1. (021)-oriented orthorhombic ScCoSn2 surface (Cmcm, no. 63): ML-r²SCAN work function 3.90 eV
2. Tl2ZrO3 (P21/m): ML-HSE06 estimated electronic band gap 2.19 eV
3. a-WTaSi (atomic ratio W:Ta:Si = 60:17:23): ML-r²SCAN (remark: a learned potential made the glass; the modulus is about 15% above a fully relaxed glass's) Young's modulus 227 GPa
4. V6PtGe (Pm-3): ML-r²SCAN estimated electronic band gap 0.00 eV
5. SnS (Pnma), (110) surface, from the bulk band edges: ML-HSE06 ionization energy 5.00 eV
6. SiO2/HfO2 (amorphous, oxide dipole layer with Ga/Mo = 50/50): ML-r²SCAN (remark: a learned potential made the glass; this method failed a lab check; the HfO2 is largely crystalline) change in threshold voltage -0.018 V
7. single-layer HfSe2/Ca2N: ML-r2SCAN+rVV10 with HSE06 band edges (remark: this method failed a lab check) n-type Schottky barrier 0.07 eV
8. monoclinic Li2B2Se5 (C2/c, no. 15): ML-r²SCAN hole effective mass mh* 1.01 m0
9. ZrO2 covered by LaMo: ML-r²SCAN (remark: a learned potential made the glass; this method failed a lab check) Φm,eff 3.56 eV
10. tetragonal Sr2Cu4Ge3Al (P-4m2, no. 115): ML-r²SCAN plasma frequency 5.33 eV
11. Co(0001) coating on corundum-structured In2O3(0001): ML-r2SCAN+rVV10 with HSE06 band edges n-type Schottky barrier -0.25 eV
12. monoclinic Ni3Te4 (C2/m, no. 12): ML-r2SCAN+rVV10 estimated electronic band gap 0.00 eV
13. tetragonal Ca3Mg2Ge6Sb10 (P4_2mc, no. 105): ML-HSE06 estimated electronic band gap 0.12 eV
14. InP/In0.5625Al0.25Ga0.1875As0.8125P0.1875 on GaSb(001): ML-HSE06 + spin-orbit coupling (remark: this method failed a lab check) conduction band step from InP to In0.5625Al0.25Ga0.1875As0.8125P0.1875 -0.05 eV
15. SiGe(100) covered by Ca2In: ML-r²SCAN γ_int -0.26 J m-2
16. (211)-oriented tetragonal Ti18Ga6Mo2C9N2 surface (P4/m, no. 83): ML-r²SCAN surface energy γ 2.30 J m-2
17. (010)-oriented orthorhombic Y3ThTa2N6 surface (Cmcm, no. 63): ML-r²SCAN work function 2.81 eV
18. tetragonal CsGaP2 (P-42_1m, no. 113): ML-r2SCAN and r2SCAN+rVV10 optical dielectric constant 6.92
19. GaSb(110) covered by Mo8P5: ML-r2SCAN with HSE06 band edges (remark: this method failed a lab check) n-type Schottky barrier 0.38 eV
20. Cs8TlCd3Cu3Br18Cl5 (P-1): ML-r2SCAN+rVV10 average electron effective mass 9.9 m0
21. non-crystalline Si–Al–La–O–N (25.4 at.% Si, 9.9 at.% Al, 2.7 at.% La, 47.2 at.% O and 14.9 at.% N): an ML model of a learned potential density (d) 2.94 g cm⁻³
22. orthorhombic magnesium heptaboride (MgB7) (Cmmm, no. 65), (010) surface: ML-r²SCAN ionization energy 3.73 eV
23. rhombohedral MgV7AgS10 (R-3m, no. 166): ML-r²SCAN K0 84 GPa
24. orthorhombic Ag2BeHfSe4 (Pmc2_1, no. 26): ML-r2SCAN+rVV10 isotropic average of the lattice thermal conductivity tensor at 300 K without isotopic disorder (phonon Boltzmann equation, r2SCAN meta-GGA) 0.61 W/(m·K)
25. amorphous Si78H22 at 1.812 g/cm³: ML-r2SCAN+rVV10 (remark: a learned potential made the glass) Young's modulus 62 GPa
26. cubic Ru3W (Pm-3n, no. 223): ML-r²SCAN formation energy from the elements 0.09 eV per atom
27. rhombohedral Y2PS (R3m, no. 160): ML-r2SCAN+rVV10 formation energy from the elements -2.11 eV per atom
28. orthorhombic Mg14CdNiSe16 (Pmmm, no. 47): ML-r²SCAN (remark: without LO-TO splitting) highest Γ-point phonon frequency 303 1/cm
29. a-BaCa (atomic ratio Ba:Ca = 68:32, ρ = 2.373 g/cm³): ML-r2SCAN+rVV10 (remark: a learned potential made the glass) Young's modulus 23.7 GPa
30. monolayer SnSe2 on TiC(100): ML-r2SCAN+rVV10 with HSE06 band edges (remark: this method failed a lab check) n-type Schottky barrier 0.08 eV
31. hexagonal Cs2Pb2(CO3)WF2 (P-6m2, no. 187): ML-HSE06 estimated electronic band gap 2.69 eV
32. (110)-oriented monoclinic Sr2Pd2Al3 surface (C2/m, no. 12): ML-r²SCAN work function 2.57 eV